formula; space group; system; method; remark; result
Ag3Ir on amorphous Al2O3 with 2 O/nm² between them; -; -; ML-r²SCAN; "a learned potential made the glass; this method failed a lab check"; metal gate effective work function 5.01 eV
CuH₁₆C₁₅I₅N₇; Pc, #7; -; ML-r²SCAN+rVV10; -; m_h 4.4 m₀
intermetallic V₃Fe₃IrPt; C2/m, #12; -; ML-r²SCAN; -; modulus of rigidity 88 GPa
NaAg2; P6/mmm; (10-11) surface; ML-PBEsol; -; WF 3.39 eV
rubidium yttrium zinc selenide RbYZnSe₃; Cmcm, #63; -; ML-r²SCAN+rVV10; -; electron band mass 0.61 m₀
monolayer MoSe2 on Ir(111); -; -; ML-r²SCAN+rVV10 with HSE06 band edges; this method failed a lab check; n-type SBH 0.90 eV
copper zinc sulfide CuZnS₂; I4̄2d, #122; -; ML-r²SCAN; -; formation energy -0.57 eV atom⁻¹
Sr3Al6Zn2Fe4Ag3; Cmcm; -; ML-r²SCAN; -; modulus of rigidity 36.0 GPa
magnesium phosphide MgP₂; P4₃2₁2, #96; As dopant on a P site (As_P), optimal growth conditions for forming the defect; ML-r²SCAN with HSE06 band edges; further charges may be stable; defect formation enthalpy with the Fermi energy at midgap 0.14 eV
titanium platinum arsenide Ti₂Pt₅As₂; R3m, #160; -; ML-r²SCAN+rVV10; -; formation energy -0.69 eV atom⁻¹
beryllium cadmium zinc telluride BeCd₂ZnTe₄; I4̄, #82; -; ML-r²SCAN+rVV10, quasi-harmonic to first order; -; r²SCAN orientation-averaged coefficient of linear thermal expansion at room temperature 7.3 ppm/°C
aluminum ruthenium antimonide Al₂RuSb; P4₂/mmc, #131; (210) facet; ML-r²SCAN+rVV10; -; surface energy σ 1.06 J/m^2
a-Hf₃₉B₃₂C₂₀H₉ (at.%, density 2.615 g/cm³); -; -; ML-r²SCAN+rVV10; a learned potential made the glass; E_form -0.38 eV atom⁻¹
Be₃Zn₂Te₄Pt₃S₄; P1̄, #2; -; ML-r²SCAN+rVV10; -; bulk modulus 68 GPa
trigonal HfS₂ (0001)/orthorhombic Ca₃SiO (110) heterojunction; -; -; ML-r²SCAN+rVV10 with HSE06 band edges; -; valence band offset ΔE_v (positive if lower in the substrate) -1.61 eV
Ta₂Si (ditantalum silicide); P3̄m1, #164; Ta vacancy (Vac_Ta) diffusion, path: the easiest; ML-r²SCAN on a learned potential's paths; -; diffusion energy barrier 2.30 eV